A fitted model's guesses for possibly hypothetical materials.

MgAl₂Te₄ [P4/nbm], aluminum-on-tellurium antisite
functional: ML-HSE
remark: further charges may be stable
transition level above valence band (+1/0): 1.36 eV

CdMgS₂ [I4̄2d], sulfur-on-cadmium antisite
functional: ML-HSE
remark: further charges may be stable
transition level above valence band (+1/0): 0.94 eV

Mg2Si [Fm-3m], P on Si's site
functional: ML-r2SCAN with HSE06 band edges
remark: further charges may be stable
transition level above valence band (+1/0): 0.56 eV

YAg₂ScS₄ [P2/m], strontium atom occupying a silver lattice site
functional: ML-HSE
remark: further charges may be stable
transition level above valence band (+1/0): 2.15 eV

BaMo₄O₈(PO₄)₂ [I4̄2m], hydrogen interstitial defect
functional: ML-HSE
remark: further charges may be stable
transition level above valence band (+1/0): 1.81 eV

Os₂Si₃ (osmium sesquisilicide) [Pbcn], phosphorus atom occupying a silicon lattice site
functional: ML-HSE
remark: further charges may be stable
transition level above valence band (+1/0): 1.42 eV

SrY₂O₄ (strontium yttrium oxide) [Cmcm], nitrogen atom occupying an oxygen lattice site
functional: ML-HSE
remark: further charges may be stable
transition level above valence band (+1/0): 0.99 eV

SrCa₂O₃ [P3̄m1], lanthanum atom occupying a calcium lattice site
functional: ML-r2SCAN with HSE06 band edges
remark: further charges may be stable
transition level above valence band (+1/0): 5.01 eV

KLiHgS₂ [F4̄3m], fluorine atom occupying a sulfur lattice site
functional: ML-DD-RSH-CAM
remark: further charges may be stable
transition level above valence band (+1/0): 2.15 eV

TiGeO₄ [Cmmm], antimony atom occupying a germanium lattice site
functional: ML-DD-RSH-CAM
remark: further charges may be stable
transition level above valence band (+1/0): 3.57 eV

PbTi₂O₆ [C2/m], niobium atom occupying a titanium lattice site
functional: ML-DD-RSH-CAM
remark: further charges may be stable
transition level above valence band (+1/0): 2.85 eV

ZnS (zinc sulphide) [R3m], aluminum atom occupying a zinc lattice site
functional: ML-DD-RSH-CAM
remark: further charges may be stable
transition level above valence band (+1/0): 4.17 eV

CsOH·3H₂O [P2₁/c], barium atom occupying a cesium lattice site
functional: ML-HSE
remark: further charges may be stable
transition level above valence band (+1/0): 6.40 eV

SrCuAs [P63/mmc], Mg on Cu's site
functional: ML-DD-RSH-CAM
remark: further charges may be stable
transition level above valence band (+1/0): 0.52 eV

CdP2 [I4122], P vacancy
functional: ML-HSE
remark: further charges may be stable
transition level above valence band (+1/0): 1.29 eV

orthorhombic potassium calcium fluoride [Pnma], sulfur atom occupying a fluorine lattice site
functional: ML-r2SCAN with HSE06 band edges
remark: further charges may be stable
transition level above valence band (+1/0): 3.48 eV

Bi3O2S2F [I4mm], S on F's site
functional: ML-HSE
remark: further charges may be stable
transition level above valence band (+1/0): 0.56 eV

BaS [Fm-3m], Sb on S's site
functional: ML-r2SCAN+rVV10 with HSE06 band edges
remark: further charges may be stable
transition level above valence band (+1/0): 0.85 eV

gittinsite (CaZrSi₂O₇), bromine atom occupying an oxygen lattice site
functional: ML-DD-RSH-CAM
remark: further charges may be stable
transition level above valence band (+1/0): 6.72 eV

CsSr₄YAs₄ [P2/m], arsenic vacancy
functional: ML-HSE
remark: further charges may be stable
transition level above valence band (+1/0): 1.48 eV

Ge₂PbAs₃ [C2/m], selenium atom occupying an arsenic lattice site
functional: ML-DD-RSH-CAM
remark: further charges may be stable
transition level above valence band (+1/0): 0.48 eV

TiO₂ (titanium dioxide) [Pbcn], tantalum atom occupying a titanium lattice site
functional: ML-DD-RSH-CAM
remark: further charges may be stable
transition level above valence band (+1/0): 4.16 eV

KInNb2B4O12 [Pc], interstitial K
functional: ML-r2SCAN with HSE06 band edges
remark: further charges may be stable
transition level above valence band (+1/0): 2.87 eV

Ca₁₁Al₁₄O₃₂ [C2], nitrogen atom occupying an oxygen lattice site
functional: ML-r2SCAN with HSE06 band edges
remark: further charges may be stable
transition level above valence band (+1/0): 0.66 eV